Machine-learning estimates, not calculations

- Si2N2O (Cmc21), Sr_i carrying total charge +2, orthorhombic: ML-r2SCAN long-range migration barrier 1.16 eV
- tetragonal ZrO2, +4 state of Ti in interstitial configuration: ML-predicted r2SCAN energy barrier for diffusion (excluding formation) 2.51 eV
- SiC (P63mc), Li hopping via vacancies, 4H, on Si's site, paired with a vacancy of Si, charge -3: ML-HSE06 migration enthalpy 3.47 eV
- orthorhombic YF3, mobile interstitial Br [+1]: surrogate r2SCAN energy barrier for diffusion (excluding formation) 0.81 eV
- silicon, Ba on Si moving with a neighbouring V_Si, q = -2: surrogate r2SCAN hopping barrier for long-range diffusion 2.55 eV
- CdTe (F-43m), N_Te–V_Te complex with charge 0, zinc-blende: ML-predicted r2SCAN rate-limiting migration barrier 1.74 eV
- Si3N4, interstitial I, q = -1, β-phase: ML-HSE06 kinetic barrier to long-range diffusion 0.12 eV
- zinc-blende AlAs, mobile interstitial Ta in charge state 0: surrogate r2SCAN migration barrier 1.89 eV
- Ni (Fm-3m), F_Ni bound to a nearest-neighbour Ni vacancy, fcc: ML-estimated r2SCAN diffusion barrier 0.98 eV
- AlN, Hf substituting Al and migrating via a Al vacancy in charge state -2, wurtzite: ML-predicted r2SCAN migration barrier 2.69 eV
- Al2O3, diffusing Cr interstitials with charge +2, θ-phase: ML-r2SCAN activation energy for migration 0.83 eV
- GaP (F-43m), Mn migration by the interstitial mechanism, zinc-blende, charge +2: ML-r2SCAN long-range migration barrier 0.83 eV